Crystal & Symmetry & Method & Magnetization M [Bohr magnetons per atom] \\
\hline
Co5Ga3Sn2 & Cmcm & ML-r²SCAN & 0.001 \\
MoSF$_4$ & No. 85 & ML-r²SCAN & 0.000 \\